ML-r2SCAN+rVV10 with HSE06 band edges gives substitutional fluorine on the tellurium site in tetragonal Rb8CrTe9Se3 (No. 136) (remark: further charges may be stable) a (0/+) defect level above the top of the valence band of 0.38 eV.

ML-r2SCAN+rVV10 with HSE06 band edges predicts that P on Li's site in LiHoCdP2 (P3m1) (remark: further charges may be stable; 4f levels left out) has a (0/+) defect level above the top of the valence band of 0.68 eV.